Values estimated by a neural network

| Compound | Method | Remark | Schottky barrier to the conduction band [eV] |
|---|---|---|---|
| 1L WSe2/Ag(111) interface | ML-r²SCAN+rVV10 with HSE06 band edges | this method failed a lab check | 0.53 |
| monolayer BiOCl on Ti(10-11) | ML-r²SCAN+rVV10 with HSE06 band edges | this method failed a lab check | 0.50 |
| 1L SnO/Ta2Se interface | ML-r²SCAN+rVV10 with HSE06 band edges | this method failed a lab check | 1.64 |
| 1L GaS/HfSiS interface | ML-r²SCAN+rVV10 with HSE06 band edges | this method failed a lab check | 1.19 |